Machine-learning estimates for materials that may not exist (not calculations).

ML-r2SCAN predicts that intermetallic ZrPt6Ca (#123) has a universal anisotropy index of 0.34. ML-r2SCAN gives intermetallic ScHfRh6 (#123) a universal anisotropy index of 0.61. ML-r2SCAN predicts that the yttrium magnesium titanium selenide YMgTiSe4 (#82) has a universal anisotropy index of 0.65. ML-r2SCAN+U predicts that NiAu2GeO4 (#10) has a universal anisotropy index of 2.41. ML-r2SCAN predicts that Mn2Nb6Ge3PtRh3 (#131) has a universal anisotropy index of 0.33. ML-r2SCAN predicts that Cu4MnGe2Se7 (#5) has a universal anisotropy index of 0.72. ML-r2SCAN gives CaYSiWN5 (#15) a universal anisotropy index of 1.41. ML-r2SCAN+rVV10 gives BiAsS3 (#11) a universal anisotropy index of 3.3.